ML estimates (not calculations)

- Sc4Pd (I4/mmm): ML-r2SCAN bulk modulus B 67 GPa
- HgSrAg2S2F2 (P4mm): ML-HSE06 high-frequency relative permittivity 5.20
- P63/mmc Mo2GaC (10-10) contact to R-3m B (11-20), coincidence cell 2: ML-r2SCAN+rVV10 with HSE06 band edges (remark: this method failed a lab check) electron injection barrier 1.92 eV
- a-Ta2Si2O9/4H-SiC gate stack: ML-r2SCAN with hybrid band edges (remark: a learned potential made the glass; this method failed a lab check) ΔEc (Ta2Si2O9 relative to 4H-SiC) 1.00 eV
- Cmme Pb2OClF (010) with a P42/mnm TiO2 (100) overlayer: ML-r2SCAN+rVV10 with HSE06 band edges hole barrier from TiO2 into Pb2OClF -0.74 eV
- Pm-3m FeRh(100) on I41/amd TbPO4(100): ML-r2SCAN+rVV10 with HSE06 band edges (remark: this method failed a lab check; 4f levels left out) electron injection barrier 3.22 eV
- a-Nb0.9Hf0.1O2.45/MoSe2 monolayer gate stack: ML-r2SCAN with hybrid band edges (remark: a learned potential made the glass; this method failed a lab check) ΔEc (Nb0.9Hf0.1O2.45 relative to MoSe2) -0.04 eV
- MgNiPt (Imm2): ML-r2SCAN bulk modulus B 152 GPa
- NdY2Lu3Sc6O18 (R-3): ML-HSE06 high-frequency relative permittivity 3.90
- Sr11Sb4Te5 (Cc), temperature: 300 K: ML-r2SCAN isotopically pure lattice thermal conductivity 0.79 W/(m K)
- In17AlMo3O36 (P1): ML-HSE06 formation energy -1.72 eV atom⁻¹
- Sr3Ca6Zr2Ge4O21 (C222): ML-r2SCAN+rVV10 bulk modulus B 135 GPa
- CuNi3Se4 (P-4m2), (210) facet: ML-r2SCAN vacuum work function 5.35 eV
- HfS2 monolayer/Td-WTe2 interface: ML-r2SCAN+rVV10 work per unit area to rigidly separate the interface 0.25 J m⁻²
- amorphous SiO2/HfO2 with an oxide layer of 75% Ho and 25% Lu: ML-r2SCAN (remark: a learned potential made the glass; this method failed a lab check; the HfO2 is largely crystalline) change in threshold voltage -0.314 V
- crystalline Nb3HfN4 electrode on a-HfSiO4, with 7 interfacial O atoms per nm²: ML-r2SCAN (remark: a learned potential made the glass) unrelaxed Wad 2.89 J m⁻²